SmMoS4F [P21/c], at 300 K; ML-r2SCAN meta-GGA; κ_lat without phonon-isotope scattering: 2.00 W/(m·K)
monoclinic NaAlSeS [P21/c, #14], temperature: 300; ML-r2SCAN meta-GGA; direction-averaged phonon thermal conductivity of the isotopically pure crystal at 300 K from the Boltzmann transport equation with r2SCAN: 0.88 W/(m·K)
cubic Li4FeCr3O8 [P-43m, #215], T/K = 300; ML-r2SCAN+U; κ_lat without phonon-isotope scattering: 13.4 W/(m·K)
tetragonal MgFe3Cr8O16 [P-4m2, #115], T/K = 300; ML-r2SCAN meta-GGA; κ_lat without phonon-isotope scattering: 19.3 W/(m·K)
LaVO4 [I41/amd]; ML-r2SCAN meta-GGA; direction-averaged phonon thermal conductivity of the isotopically pure crystal at 300 K from the Boltzmann transport equation with r2SCAN: 7.6 W/(m·K)
trigonal Ba3Nb2VO9 [P-3m1, #164]; ML-r2SCAN meta-GGA; direction-averaged phonon thermal conductivity of the isotopically pure crystal at 300 K from the Boltzmann transport equation with r2SCAN: 7.7 W/(m·K)
orthorhombic Ba3Al2Se6 [Pmn21, #31], T/K = 300; ML-r2SCAN+rVV10; κ_lat without phonon-isotope scattering: 0.68 W/(m·K)
LiPaO3 [R-3], at 300 K; ML-r2SCAN meta-GGA; κ_lat without phonon-isotope scattering: 2.79 W/(m·K)
rhombohedral lithium aluminium oxide (LiAlO2) [R-3m, #166]; ML-r2SCAN meta-GGA; direction-averaged phonon thermal conductivity of the isotopically pure crystal at 300 K from the Boltzmann transport equation with r2SCAN: 24.9 W/(m·K)
hexagonal RaBe3O4 [P-62c, #190], temperature: 300; ML-r2SCAN meta-GGA; direction-averaged phonon thermal conductivity of the isotopically pure crystal at 300 K from the Boltzmann transport equation with r2SCAN: 9.2 W/(m·K)
RbNiF3 [R-3m], at 300 K; ML-r2SCAN+U; κ_lat without phonon-isotope scattering: 2.70 W/(m·K)
monoclinic NaTl2SbCl6 [P21/c, #14], temperature: 300; ML-r2SCAN+rVV10; direction-averaged phonon thermal conductivity of the isotopically pure crystal at 300 K from the Boltzmann transport equation with r2SCAN: 0.38 W/(m·K)
cubic nickel ditelluride (NiTe2) [Pa-3, #205], temperature: 300; ML-r2SCAN+rVV10; direction-averaged phonon thermal conductivity of the isotopically pure crystal at 300 K from the Boltzmann transport equation with r2SCAN: 5.4 W/(m·K)
monoclinic Na2Sn2Se3 [P21/c, #14]; ML-r2SCAN meta-GGA; direction-averaged phonon thermal conductivity of the isotopically pure crystal at 300 K from the Boltzmann transport equation with r2SCAN: 0.57 W/(m·K)
triclinic Mg6Zn2CdTe9 [P1, #1]; ML-r2SCAN meta-GGA; direction-averaged phonon thermal conductivity of the isotopically pure crystal at 300 K from the Boltzmann transport equation with r2SCAN: 6.3 W/(m·K)
orthorhombic CsSrPO4 [Pnma, #62], T/K = 300; ML-r2SCAN meta-GGA; κ_lat without phonon-isotope scattering: 1.29 W/(m·K)
orthorhombic calcium thiosilicate (Ca2SiS4) [Pnma, #62]; ML-r2SCAN meta-GGA; direction-averaged phonon thermal conductivity of the isotopically pure crystal at 300 K from the Boltzmann transport equation with r2SCAN: 4.0 W/(m·K)
rhombohedral CrNb3(PO4)6 [R3, #146], T/K = 300; ML-r2SCAN+U; κ_lat without phonon-isotope scattering: 1.39 W/(m·K)
rhombohedral CdZn3S4 [R3m, #160]; ML-r2SCAN+rVV10; direction-averaged phonon thermal conductivity of the isotopically pure crystal at 300 K from the Boltzmann transport equation with r2SCAN: 11.8 W/(m·K)
monoclinic bismuth orthotantalate (BiTaO4) [C2/c, #15], T/K = 300; ML-r2SCAN meta-GGA; κ_lat without phonon-isotope scattering: 2.83 W/(m·K)
tetragonal BaY2Si2S8 [I41/acd, #142], T/K = 300; ML-r2SCAN+rVV10; κ_lat without phonon-isotope scattering: 0.96 W/(m·K)
rhombohedral CrBaO3 [R-3, #148], T/K = 300; ML-r2SCAN+U; κ_lat without phonon-isotope scattering: 3.6 W/(m·K)
triclinic LiLa2VO6 [P-1, #2], T/K = 300; ML-r2SCAN meta-GGA; κ_lat without phonon-isotope scattering: 4.1 W/(m·K)
triclinic Be2Zn5CdSe8 [P-1, #2]; ML-r2SCAN+rVV10; direction-averaged phonon thermal conductivity of the isotopically pure crystal at 300 K from the Boltzmann transport equation with r2SCAN: 7.3 W/(m·K)